| compound | symmetry | theory | transverse speed of sound [km s⁻¹] |
|---|---|---|---|
| tetragonal La3BC | I-4, No. 82 | ML-r2SCAN meta-GGA | 1.57 |
| orthorhombic Au2Y7Se2 | Imm2, No. 44 | ML-r2SCAN meta-GGA | 2.25 |
| orthorhombic CrNi8Si2 | Immm, No. 71 | ML-r2SCAN meta-GGA | 3.26 |
| ZrAlRh6 | P4/mmm | ML-r2SCAN meta-GGA | 3.19 |
| triclinic In9Zn4Ho3Ba2O24 | P-1, No. 2 | ML-r2SCAN meta-GGA | 2.84 |
| triclinic MoLi3NaO5 | P-1, No. 2 | ML-r2SCAN+U | 3.63 |
| trigonal BaMn11Cr2As2Ru | P-3m1, No. 164 | ML-r2SCAN meta-GGA | 2.57 |
| rhombohedral GaY12SbSe10 | R-3m, No. 166 | ML-r2SCAN meta-GGA | 2.76 |
| orthorhombic Cu3Hf2Sc3 | Immm, No. 71 | ML-r2SCAN meta-GGA | 2.40 |
| cubic Zn3Nb | Pm-3m, No. 221 | ML-r2SCAN meta-GGA | 3.19 |
| monoclinic RbLaS2O8 | P2_1/c, No. 14 | ML-r2SCAN meta-GGA | 2.33 |
| monoclinic MnLaC2 | Cc, No. 9 | ML-r2SCAN meta-GGA | 3.32 |
| tetragonal Au2NiHf | P4/mmm, No. 123 | ML-r2SCAN meta-GGA | 1.75 |
| orthorhombic Sc19Zr19Si20Te20 | Cmcm, No. 63 | ML-r2SCAN meta-GGA | 3.08 |
| Ca2Rh4CuBi3 | Imma | ML-r2SCAN meta-GGA | 1.72 |
| MgMn14Pb3O31 | C2/m | ML-r2SCAN+U | 3.05 |
| hexagonal SnTi17C10 | P6/mmm, No. 191 | ML-r2SCAN meta-GGA | 4.65 |
| monoclinic CoV3Zr2 | C2/m, No. 12 | ML-r2SCAN meta-GGA | 2.75 |
| monoclinic Co2Zn8V2Ti11 | P2/c, No. 13 | ML-r2SCAN meta-GGA | 3.05 |
| orthorhombic GaNi4Sb | Cmcm, No. 63 | ML-r2SCAN meta-GGA | 2.68 |
| orthorhombic Y2B2Zn | Immm, No. 71 | ML-r2SCAN meta-GGA | 3.52 |
| orthorhombic NbTi2B4 | Imm2, No. 44 | ML-r2SCAN meta-GGA | 6.41 |
| orthorhombic ordered NbAs0.5P0.5 | Imm2, No. 44 | ML-r2SCAN meta-GGA | 3.83 |
| trigonal Ga2Fe2LaCa | P-3, No. 147 | ML-r2SCAN meta-GGA | 2.26 |